Learned estimates of DFT results for real and hypothetical materials:

Formula	Space group	System	Theory	Remark	Result
Sb–Te–Se glass (50 at.% Sb, 26 at.% Te and 24 at.% Se)	-	-	ML-r2SCAN with HSE06's shift	a learned potential made the glass; this method failed a lab check	estimated Tauc gap 0.58 eV
V3Cr/ZrO2 gate stack, interfacial oxygen 2 nm⁻²	-	-	ML-DFT (r2SCAN)	a learned potential made the glass; this method failed a lab check	effective work function 3.87 eV
Ta7WSi16	F222	-	ML-DFT (r2SCAN)	-	estimated band gap 0.00 eV
NaAc2AgO4	P-1	(10-1) surface	ML-DFT (r2SCAN)	-	ionization energy 4.03 eV